Estimated by a model fitted to DFT

| Formula | Functional | Remark | W_sep [J m⁻²] |
|---|---|---|---|
| δ-NbN(100) on top of tetragonal BiOCl(001) | surrogate r2SCAN+rVV10 | this method failed a lab check: work of separation | 0.6 |
| cubic YPt3(100) on top of hexagonal Zr(0001) | surrogate r2SCAN+rVV10 | - | 5.7 |
| cementite-type Cr3C(010) on top of cubic YMg(100) | surrogate r2SCAN+rVV10 | - | 3.4 |
| Fm-3m Th(100) on Fm-3m Ir(100) | surrogate r2SCAN+rVV10 | - | 5.1 |
| cubic ZrIr3(100) on top of hexagonal WC(10-10) | surrogate r2SCAN+rVV10 | - | 6.3 |
| fcc Rh(111) on top of orthorhombic BaBr2(100) | surrogate r2SCAN+rVV10 | this method failed a lab check: work of separation | 0.8 |
| cubic HfN(100) on top of tetragonal Nb3Si2(100) | surrogate r2SCAN+rVV10 | - | 2.5 |
| fcc Pb(100) on top of rhombohedral RbLaO2(10-14) | surrogate r2SCAN+rVV10 | this method failed a lab check: work of separation | 0.5 |